Estimated by a model fitted to DFT

alpha-GaN, Ti on the Ga site adjacent to interstitial O (Ti_{Ga}–Oᵢ)
functional: ML-estimated HSE06
binding energy (positive if they attract) (Fermi level at mid-gap): 0.66 eV

wurtzite ZnO [No. 186], C on the Zn site adjacent to Ta on the Zn site (C_{Zn}–Ta_{Zn})
functional: estimated HSE06
binding energy (positive if they attract) (C_Zn(+1) + Ta_Zn(+1) → C_Zn–Ta_Zn(+2)): 0.81 eV

HfZrO4 [Pc], F on O's site next to interstitial F, an ordered alloy
functional: ML-predicted HSE06
binding energy (positive if they attract) (F_O(+1) + F_i(-1) → F_O–F_i(0)): 0.58 eV

rutile TiO2 [P42/mnm], Ca on Ti's site next to Sn on Ti's site
functional: surrogate HSE06
binding energy (positive if they attract) (between neutral defects): 0.04 eV

cubic BN, Ca on the B site adjacent to Ca on the B site (Ca_{B}–Ca_{B})
functional: surrogate HSE06
binding energy (positive if they attract) (Ca_B(0) + Ca_B(0) → Ca_B–Ca_B(0)): 1.36 eV

2H-WS₂ [No. 194], N on the S site adjacent to Sc on the W site (N_{S}–Sc_{W})
functional: ML-estimated HSE06
binding energy (positive if they attract) (between neutral defects): 0.6 eV

diamond-cubic Ge [Fd-3m], B on Ge's site next to interstitial Mn
functional: ML-predicted HSE06
binding energy (positive if they attract) (Fermi level at mid-gap): 0.58 eV

diamond cubic Si [No. 227], substitutional Sb adjacent to interstitial Cr (Sb_{Si}–Crᵢ)
functional: ML-estimated HSE06
binding energy (positive if they attract) (Fermi level at the conduction band's bottom): 0.08 eV

cubic Sc2O3 [Ia-3], Mg on Sc's site next to a vacancy of O
functional: ML-HSE06
binding energy (positive if they attract) (Fermi level at the conduction band's bottom): -0.24 eV

4H-SiC [No. 186], As on the Si site adjacent to Pt on the Si site (As_{Si}–Pt_{Si})
functional: ML-predicted HSE06
binding energy (positive if they attract) (As_Si(+1) + Pt_Si(-3) → As_Si–Pt_Si(-2)): 1.15 eV

2H-WSe₂ [No. 194], Si on the Se site adjacent to interstitial Cr (Si_{Se}–Crᵢ)
functional: ML-estimated HSE06
binding energy (positive if they attract) (between neutral defects): 2.75 eV

zincblende InP [No. 216], W on the In site adjacent to interstitial Cr (W_{In}–Crᵢ)
functional: surrogate HSE06
binding energy (positive if they attract) (W_In(+1) + Cr_i(0) → W_In–Cr_i(+1)): 0.74 eV